Machine-learning estimates, not calculations

* monoclinic HfO2, extra, interstitial K atom beside a F_i interstitial: ML-predicted HSE06 binding energy (positive if they attract) (F_i(0) + K_i(+1) → F_i–K_i(+1)) 0.43 eV